A fitted model's guesses for real and hypothetical materials (not simulated directly):

ML-DFT-r2SCAN predicts that orthorhombic MgZnSn (Imma) has a plasma frequency ω_p of 6.78 eV.
ML-DFT-r2SCAN gives a film of crystalline Ir3Rh on a-HfSiO4 (remark: a learned potential made the glass; this method failed a lab check) an effective work function (EWF) of 5.37 eV.
ML-DFT-r2SCAN predicts that MoSi2 on c-BN(110) has an interfacial energy of 4.34 J m⁻².
ML-r2SCAN+rVV10 gives 1L MoS2 in contact with Pd(111) a work of adhesion W_adh for rigid separation of 1.46 J m⁻².